Approximate values from a learned model for real and hypothetical materials (not calculations).

Q: What does ML-r2SCAN give for CaNi9Sb2 (space group P4/mmm, no. 123)?
A: The imaginary part of the interband dielectric function at 1 eV is 54.8.

Task: estimate the ML-r2SCAN result for GaAsS3 (space group P-31m).
Answer: r2SCAN Eg w/o SOC 0.84 eV